{"compound": "InAlTeO6", "space_group": "P312", "system": "temperature: 300", "method": "ML-r²SCAN", "Tr(κL)/3 of the isotopically pure material at 300 K (BTE, r2SCAN functional) [W/m·K]": 17}
{"compound": "tetragonal Sr3Ca(O2)4", "space_group": "P4/mmm, tetragonal", "system": "at T = 300 K", "method": "ML-r²SCAN", "isotopically pure κph [W/m·K]": 4}
{"compound": "triclinic PtSi3P2", "space_group": "P1, triclinic", "system": "temperature: 300", "method": "ML-r²SCAN", "Tr(κL)/3 of the isotopically pure material at 300 K (BTE, r2SCAN functional) [W/m·K]": 31}
{"compound": "hexagonal ZnSnS2", "space_group": "P63mc, hexagonal", "system": "at T = 300 K", "method": "ML-r²SCAN", "isotopically pure κph [W/m·K]": 4}
{"compound": "orthorhombic CaMgHfO4", "space_group": "Pnma, orthorhombic", "method": "ML-r²SCAN", "Tr(κL)/3 of the isotopically pure material at 300 K (BTE, r2SCAN functional) [W/m·K]": 5}
{"compound": "cubic CrSbSe", "space_group": "P213, cubic", "system": "at T = 300 K", "method": "ML-r²SCAN", "isotopically pure κph [W/m·K]": 14}
{"compound": "monoclinic CCl3", "space_group": "C2/m, monoclinic", "system": "at T = 300 K", "method": "ML-r²SCAN+rVV10", "isotopically pure κph [W/m·K]": 1.0}
{"compound": "orthorhombic SrBiO(BO3)", "space_group": "Pnma, orthorhombic", "system": "at T = 300 K", "method": "ML-r²SCAN+U", "isotopically pure κph [W/m·K]": 2.7}
{"compound": "Ge8Te7S", "space_group": "R3m", "system": "at 300 K", "method": "ML-r²SCAN+rVV10", "isotopically pure κph [W/m·K]": 2.4}
{"compound": "tetragonal Cu2InBSe4", "space_group": "I-4, tetragonal", "system": "at T = 300 K", "method": "ML-r²SCAN", "isotopically pure κph [W/m·K]": 3}
{"compound": "triclinic Pu3ZnFe2Hg2RuO18", "space_group": "P1, triclinic", "system": "at T = 300 K", "method": "ML-r²SCAN+U", "isotopically pure κph [W/m·K]": 2.3}
{"compound": "rhombohedral Ac4Be3O9", "space_group": "R32, rhombohedral", "method": "ML-r²SCAN", "Tr(κL)/3 of the isotopically pure material at 300 K (BTE, r2SCAN functional) [W/m·K]": 1.3}
{"compound": "BaSr2MnSe4", "space_group": "P2/m", "system": "at 300 K", "method": "ML-r²SCAN+rVV10", "isotopically pure κph [W/m·K]": 1.8}
{"compound": "CoFeGaO4", "space_group": "Imma", "system": "at 300 K", "method": "ML-r²SCAN+U", "isotopically pure κph [W/m·K]": 24}
{"compound": "orthorhombic Fe4O3(AsO4)2", "space_group": "Cmcm, orthorhombic", "system": "at T = 300 K", "method": "ML-r²SCAN", "isotopically pure κph [W/m·K]": 6}
{"compound": "tetragonal KLiCdTe2", "space_group": "I-4m2, tetragonal", "system": "temperature: 300", "method": "ML-r²SCAN+rVV10", "Tr(κL)/3 of the isotopically pure material at 300 K (BTE, r2SCAN functional) [W/m·K]": 1.0}
{"compound": "orthorhombic MgAl2Se4", "space_group": "Pnma, orthorhombic", "method": "ML-r²SCAN+rVV10", "Tr(κL)/3 of the isotopically pure material at 300 K (BTE, r2SCAN functional) [W/m·K]": 4}
{"compound": "triclinic La4Zr3O12", "space_group": "P-1, triclinic", "system": "at T = 300 K", "method": "ML-r²SCAN", "isotopically pure κph [W/m·K]": 5}
{"compound": "monoclinic Hf5O9S", "space_group": "C2/m, monoclinic", "method": "ML-r²SCAN", "Tr(κL)/3 of the isotopically pure material at 300 K (BTE, r2SCAN functional) [W/m·K]": 6}
{"compound": "orthorhombic KRbReH9", "space_group": "Pnma, orthorhombic", "system": "at T = 300 K", "method": "ML-r²SCAN", "isotopically pure κph [W/m·K]": 1.3}
{"compound": "cubic Mg3SrSe4", "space_group": "P-43m, cubic", "method": "ML-r²SCAN+rVV10", "Tr(κL)/3 of the isotopically pure material at 300 K (BTE, r2SCAN functional) [W/m·K]": 5}
{"compound": "monoclinic Lu4HfTi2O12", "space_group": "Cm, monoclinic", "method": "ML-r²SCAN", "Tr(κL)/3 of the isotopically pure material at 300 K (BTE, r2SCAN functional) [W/m·K]": 6}
{"compound": "orthorhombic BeSiP2", "space_group": "Pmc21, orthorhombic", "system": "at T = 300 K", "method": "ML-r²SCAN", "isotopically pure κph [W/m·K]": 120}
{"compound": "monoclinic Y2AlN3", "space_group": "C2/c, monoclinic", "method": "ML-r²SCAN", "Tr(κL)/3 of the isotopically pure material at 300 K (BTE, r2SCAN functional) [W/m·K]": 3}